Formula, Symmetry, Theory, Result
BaMgZnGa₂, Imm2, ML-r2SCAN, predicted band gap with spin-orbit coupling 0.00 eV
NaRbPb2As2, P3m1, ML-r²SCAN+rVV10 shifted to the HSE06 gap, efficiency of an ideal solar cell 0.5 μm thick by direct absorption 15.9 %